Predictions of a model fitted to DFT for materials that may not exist:

[ML-r2SCAN+rVV10 with HSE06 band edges] cadmium(0001)–ML α-In2Se3 (tetrahedral indium down) interface (remark: this method failed a lab check): n-SBH = 0.1 eV
[ML-r2SCAN+rVV10 with HSE06 band edges] aluminum(100)–ML bismuth oxybromide interface (remark: this method failed a lab check): n-SBH = -0.3 eV
[ML-r2SCAN+rVV10 with HSE06 band edges] iridium oxide (110)–ML platinum ditelluride interface (remark: this method failed a lab check): n-SBH = 0.8 eV
[ML-r2SCAN+rVV10 with HSE06 band edges] thallium(10-10)–ML lead iodide interface (remark: this method failed a lab check): n-SBH = -0.4 eV
[ML-r2SCAN+rVV10 with HSE06 band edges] vanadium nitride (100)–ML tin disulfide interface (remark: this method failed a lab check): n-SBH = 0.1 eV
[ML-r2SCAN+rVV10 with HSE06 band edges] monolayer h-BN on Ru(0001) (remark: this method failed a lab check): n-SBH = 2.9 eV
[ML-r2SCAN+rVV10 with HSE06 band edges] hafnium ditelluride–ML antimony telluride interface (remark: this method failed a lab check): n-SBH = 0.4 eV
[ML-r2SCAN+rVV10 with HSE06 band edges] monolayer Bi2Se3 on Tl(0001) (remark: this method failed a lab check): n-SBH = -0.9 eV
[ML-r2SCAN+rVV10 with HSE06 band edges] molybdenum(111)–ML antimonene interface (remark: this method failed a lab check): n-SBH = 1.0 eV
[ML-r2SCAN+rVV10 with HSE06 band edges] vanadium nitride (100)–ML platinum disulfide interface (remark: this method failed a lab check): n-SBH = 0.7 eV
[ML-r2SCAN+rVV10 with HSE06 band edges] silver(110)–ML molybdenum diselenide interface (remark: this method failed a lab check): n-SBH = 0.4 eV
[ML-r2SCAN+rVV10 with HSE06 band edges] monolayer HfSe2 on RuAl(110) (remark: this method failed a lab check): n-SBH = 0.3 eV